Rh3GeB (space group Cmcm) | ML-DFT (r2SCAN) | density of states at the Fermi level: 0.463 per eV per atom
Sc3MgIr4 (space group R-3m) | ML-DFT (r2SCAN) | density of states at the Fermi level: 0.322 per eV per atom